Surrogate-model predictions

According to ML-estimated DFT (r2SCAN), Va$_\text{Al}$-mediated Ba$_\text{Al}$ diffusion in AlAs (q=-4) has a migration barrier of 2.42 eV.
According to ML-DFT (r2SCAN), Ca diffusing interstitially in garnet Al$_{5}$Y$_{3}$O$_{12}$ [No. 230] (q=+2) has a migration barrier of 0.89 eV.
At the surrogate DFT (r2SCAN) level, Va$_\text{C}$-mediated Cd$_\text{C}$ diffusion in 3C-SiC [No. 216] (q=+2) shows a migration barrier of 5.42 eV.
At the ML-DFT (r2SCAN) level, Ag diffusing interstitially in θ-Al$_{2}$O$_{3}$ [No. 12] (q=+2) shows a migration barrier of 0.53 eV.
According to estimated DFT (r2SCAN), Va$_\text{Si}$-mediated C$_\text{Si}$ diffusion in Si (q=-2) has a migration barrier of 2.56 eV.